Estimated by a model fitted to DFT

{"compound": "monoclinic ZrO2", "space_group": "P21/c", "system": "Ge replacing a Zr atom next to Zr on the O site", "method": "estimated HSE06", "charge-conserving binding energy for Ge_Zr(0) + Zr_O(+4) → Ge_Zr–Zr_O(+4) [eV]": 2.55}
{"compound": "diamond cubic Si", "system": "nearest-neighbour pair of interstitial Mn and an interstitial Na atom", "method": "surrogate HSE06", "binding energy (Fermi level at the conduction band's bottom) [eV]": 0.35}
{"compound": "wurtzite AlN", "system": "Zr_Al-Na_i complex", "method": "ML-HSE06", "defect-pair binding energy for Zr_Al(-1) + Na_i(+1) → Zr_Al–Na_i(0) [eV]": 1.17}
{"compound": "baddeleyite-type HfO2", "system": "Hf vacancy paired with the Ag_Hf substitutional defect at nearest-neighbour distance", "method": "ML-HSE06", "binding energy of the pair in charge state -7 [eV]": -1.51}
{"compound": "4H-SiC", "space_group": "P63mc", "system": "nearest-neighbour pair of Ag on the Si sublattice and substitutional Sn on the C site", "method": "ML-estimated HSE06", "binding energy evaluated at mid-gap [eV]": 1.52}
{"compound": "zinc-blende GaAs", "system": "complex of fluorine replacing an arsenic atom and sulfur substituting for arsenic", "method": "ML-estimated HSE06", "binding energy (positive if they attract) (between neutral defects) [eV]": 0.55}
{"compound": "tetragonal SrTiO3", "space_group": "I4/mcm", "system": "Fe on Ti's site next to Mo on Sr's site", "method": "ML-predicted HSE06", "neutral-state association energy [eV]": 2.52}
{"compound": "α-Al2O3", "space_group": "R-3c", "system": "complex of the Fe_Al substitutional defect and Sr at a site normally held by Al at nearest-neighbour separation", "method": "estimated HSE06", "binding energy of the complex formed via Fe_Al(+1) + Sr_Al(+1) → Fe_Al–Sr_Al(+2) [eV]": 0.5}
{"compound": "rutile GeO2", "system": "aluminum atom occupying a germanium site paired with a F_i interstitial", "method": "ML-estimated HSE06", "binding energy of the +1 complex [eV]": 0.93}
{"compound": "2H-MoS2", "space_group": "P63/mmc", "system": "P occupying one S site and La occupying one Mo site on neighbouring sites", "method": "estimated HSE06", "fixed-charge binding energy (q = -2) [eV]": -0.59}
{"compound": "orthorhombic Si2N2O", "system": "interstitial Ni atom directly beside one C atom in place of a host N atom", "method": "surrogate HSE06", "binding energy of the pair in charge state 0 [eV]": 1.4}
{"compound": "crystalline InGaZnO4, with Ga and Zn ordered in rows", "system": "substitutional P on the Zn site paired with Nb at a site normally held by Ga at nearest-neighbour distance", "method": "ML-predicted HSE06", "fixed-charge binding energy (q = +2) [eV]": -0.2}
{"compound": "diamond", "system": "nearest-neighbor pair of a manganese atom at an interstitial site and oxygen on the carbon site", "method": "estimated HSE06", "neutral complex dissociation energy [eV]": 5.4}
{"compound": "Hf0.5Zr0.5O2 in hafnia's polar orthorhombic form, with Hf and Zr in alternate (001) planes", "system": "one Sb atom in place of a host Hf atom and Ti on the Hf sublattice on neighbouring sites", "method": "estimated HSE06", "binding energy (positive if they attract) (Sb_Hf(+1) + Ti_Hf(0) → Sb_Hf–Ti_Hf(+1)) [eV]": 0.14}
{"compound": "litharge-type SnO", "system": "P_O-Sc_Sn complex", "method": "estimated HSE06", "E_B (neutral) [eV]": 1.09}
{"compound": "α-quartz SiO2", "system": "Si vacancy next to interstitial C", "method": "ML-estimated HSE06", "binding energy (positive if they attract) (between neutral defects) [eV]": 6.48}
{"compound": "sphalerite ZnSe", "system": "complex of Li at a Zn site and a Si_Se substitution", "method": "ML-estimated HSE06", "binding energy (positive if they attract) (Li_Zn(-1) + Si_Se(+2) → Li_Zn–Si_Se(+1)) [eV]": 1.28}
{"compound": "cubic CeO2", "system": "nearest-neighbor pair of a Sc_Ce substitution and nitrogen on the oxygen site", "method": "surrogate HSE06", "fixed-charge binding energy for N_O(+4) + Sc_Ce(-1) → N_O–Sc_Ce(+3) [eV]": 1.58}
{"compound": "diamond-cubic Ge", "system": "one In atom in place of a host Ge atom adjacent to a single Cr interstitial", "method": "ML-estimated HSE06", "binding energy of the +1 complex [eV]": 0.82}
{"compound": "A-type La2O3", "system": "La vacancy and As at a site normally held by La on neighbouring sites", "method": "surrogate HSE06", "neutral binding energy [eV]": 3.07}
{"compound": "wurtzite GaN", "space_group": "P63mc", "system": "substitutional Si on the N sublattice paired with a Cu atom at an interstitial site", "method": "estimated HSE06", "complex binding energy, Si_N(+1) + Cu_i(+1) → Si_N–Cu_i(+2) [eV]": 0.41}
{"compound": "cubic BAs", "system": "nearest-neighbour pair of Na substituting for B and one Ti atom in place of a host B atom", "method": "ML-HSE06", "reaction energy gain for Na_B(0) + Ti_B(+1) → Na_B–Ti_B(+1) [eV]": 0.59}
{"compound": "monoclinic Ga2O3", "system": "Nb atom occupying a Ga site paired with a vacancy on the O site", "method": "surrogate HSE06", "binding energy (positive if they attract) (Nb_Ga(+2) + v_O(0) → Nb_Ga–v_O(+2)) [eV]": -0.14}
{"compound": "zinc-blende GaSb", "system": "Al on Ga's site next to Cl on Sb's site", "method": "estimated HSE06", "binding energy (positive if they attract) (Al_Ga(0) + Cl_Sb(+1) → Al_Ga–Cl_Sb(+1)) [eV]": 0.31}
{"compound": "α-BeO", "system": "Cu interstitial in the first coordination shell of one N atom in an interstitial position", "method": "ML-predicted HSE06", "binding energy of the complex formed via Cu_i(+1) + N_i(-1) → Cu_i–N_i(0) [eV]": 1.78}
{"compound": "hafnon, HfSiO4", "system": "Na interstitial as a nearest neighbour of Sn occupying one Hf site", "method": "ML-predicted HSE06", "pair binding energy for a Fermi level at the conduction band's bottom [eV]": -0.5}